| compound | space group | theory | universal anisotropy index (5G_V/G_R + K_V/K_R − 6) |
|---|---|---|---|
| InBr3 | C2/m | ML-r²SCAN+rVV10 | 1.88 |
| BiGaN2 | I-42d | ML-DFT (r2SCAN) | 2.22 |
| Ra2SnPb2Se3O7 | R-3m | ML-DFT (r2SCAN) | 0.89 |
| Sc16TcAg7Sb32 | Fmm2 | ML-r²SCAN+rVV10 | 0.42 |
| Ca2PoF2 | I4/mmm | ML-DFT (r2SCAN) | 0.89 |
| NaVTeO5 | P-1 | ML-DFT (r2SCAN) | 1.76 |
| C3H10BaNO9P3 | P-1 | ML-r²SCAN+rVV10 | 1.64 |
| Sc4Co3Au | P4/mmm | ML-DFT (r2SCAN) | 0.040 |